Values estimated by a neural network for materials that may not exist (not simulated directly):

| crystal | space group | case | method | E_f [eV] |
|---|---|---|---|---|
| OsNbAu4 | C2/m | neutral V(Nb), Nb-rich conditions | ML-r2SCAN | 1.91 |